| Crystal | Space group | Theory | ε2^inter(5 eV) |
|---|---|---|---|
| Ti2AgIrPdRh7 | Cmm2, orthorhombic | ML-r²SCAN | 6.5 |
| SmRhGe | P-42m, tetragonal | ML-r²SCAN | 8.2 |
| Nb6ZnB5PtRh10 | P4/m, tetragonal | ML-r²SCAN | 12 |
| LaCuZnIn | F-43m, cubic | ML-r²SCAN | 7.7 |